A fitted model's guesses (not calculations):

At the ML-r2SCAN level, melt-quenched amorphous Pb₀.₇Al₀.₃O₁.₁₅ (remark: a learned potential made the glass) shows a total dielectric constant (electronic + ionic) of 16.9.